Predictions of a model fitted to DFT

amorphous 66.7ZrO2-14.9Ta2O5-18.4TiO2 (mol%) / ML-r2SCAN+rVV10 (remark: a learned potential made the glass) / elastic modulus (E): 124 GPa
Ni37Ti28B35 metallic glass / ML-r2SCAN (remark: a learned potential made the glass; the modulus is about 15% above a fully relaxed glass's) / elastic modulus (E): 191 GPa
a-C59Nb41 (ρ = 2.487 g/cm³) / ML-r2SCAN+rVV10 (remark: a learned potential made the glass) / elastic modulus (E): 252 GPa
a-C20H45Ti19N16 (ρ = 2.013 g/cm³) / ML-r2SCAN+rVV10 (remark: a learned potential made the glass) / elastic modulus (E): 116 GPa
a-Bi22Si13Se65 / ML-r2SCAN+rVV10 (remark: a learned potential made the glass) / elastic modulus (E): 17.0 GPa
a-Nb20Te31Ga30Se19 / ML-r2SCAN+rVV10 (remark: a learned potential made the glass) / elastic modulus (E): 42.4 GPa
amorphous Ge21W12P3Se64 / ML-r2SCAN+rVV10 (remark: a learned potential made the glass) / elastic modulus (E): 19.7 GPa
a-C42Si30N28 (ρ = 3.157 g/cm³) / ML-r2SCAN+rVV10 (remark: a learned potential made the glass) / elastic modulus (E): 334 GPa
amorphous 45.6TiO2-37.4HfO2-17La2O3 (mol%) / ML-r2SCAN+rVV10 (remark: a learned potential made the glass) / elastic modulus (E): 111 GPa
a-Sr0.75Sc0.12Mg0.09Si0.04O0.609N0.328 / ML-r2SCAN+rVV10 (remark: a learned potential made the glass) / elastic modulus (E): 59 GPa
a-Sb25As23Te52 / ML-r2SCAN+rVV10 (remark: a learned potential made the glass) / elastic modulus (E): 21.2 GPa
amorphous B70Nb30 oxide / ML-r2SCAN+rVV10 (remark: a learned potential made the glass) / elastic modulus (E): 44.8 GPa
amorphous 63.9TiO2-18.3Al2O3-17.8GeO2 (mol%) / ML-r2SCAN+rVV10 (remark: a learned potential made the glass) / elastic modulus (E): 122 GPa
amorphous C50B40P10 oxide / ML-r2SCAN+rVV10 (remark: a learned potential made the glass) / elastic modulus (E): 36.8 GPa
amorphous Ge61Co39 oxide / ML-r2SCAN+rVV10 (remark: a learned potential made the glass) / elastic modulus (E): 60 GPa
a-Sb32Bi4Se38S26 / ML-r2SCAN+rVV10 (remark: a learned potential made the glass) / elastic modulus (E): 20.2 GPa
a-Si42As19Se39 / ML-r2SCAN+rVV10 (remark: a learned potential made the glass) / elastic modulus (E): 30.2 GPa
a-Si11B85H4 (ρ = 2.014 g/cm³) / ML-r2SCAN+rVV10 (remark: a learned potential made the glass) / elastic modulus (E): 194 GPa
a-Zr56Ni29N10Fe5 / ML-r2SCAN (remark: a learned potential made the glass; the modulus is about 15% above a fully relaxed glass's) / elastic modulus (E): 94 GPa
amorphous 45.2SnO2-26.9GeO2-20.4ZnO-7.5Ga2O3 (mol%) / ML-r2SCAN+rVV10 (remark: a learned potential made the glass) / elastic modulus (E): 106 GPa
amorphous 55SiO2-19TiO2-14ZrO2-12CaO (mol%) / ML-r2SCAN+rVV10 (remark: a learned potential made the glass) / elastic modulus (E): 75 GPa
amorphous Ta42Zn23Lu23Ti12 oxide / ML-r2SCAN+rVV10 (remark: a learned potential made the glass) / elastic modulus (E): 102 GPa
amorphous Sb40Sn32Nb15Zn13 oxide / ML-r2SCAN+rVV10 (remark: a learned potential made the glass) / elastic modulus (E): 101 GPa
a-B37C51H12 (ρ = 2.249 g/cm³) / ML-r2SCAN+rVV10 (remark: a learned potential made the glass) / elastic modulus (E): 264 GPa
Mo52B32Zr16 metallic glass / ML-r2SCAN (remark: a learned potential made the glass; the modulus is about 15% above a fully relaxed glass's) / elastic modulus (E): 202 GPa
amorphous Si61N36Lu3 oxide / ML-r2SCAN+rVV10 (remark: a learned potential made the glass) / elastic modulus (E): 63 GPa
amorphous 50.9Al2O3-21.6Sc2O3-27.6SiO2 (mol%) / ML-r2SCAN+rVV10 (remark: a learned potential made the glass) / elastic modulus (E): 128 GPa
amorphous 66.7Lu2O3-18.3SnO2-15SiO2 (mol%) / ML-r2SCAN+rVV10 (remark: a learned potential made the glass) / elastic modulus (E): 117 GPa
amorphous Zn78In14Ga8 oxide / ML-r2SCAN+rVV10 (remark: a learned potential made the glass) / elastic modulus (E): 94 GPa
amorphous Tb47S53 / ML-r2SCAN+rVV10 (remark: a learned potential made the glass) / elastic modulus (E): 70 GPa
amorphous Si37Bi23W21Y19 oxide / ML-r2SCAN+rVV10 (remark: a learned potential made the glass) / elastic modulus (E): 56 GPa
Ta51Hf26Ni15Pd8 metallic glass / ML-r2SCAN (remark: a learned potential made the glass; the modulus is about 15% above a fully relaxed glass's) / elastic modulus (E): 115 GPa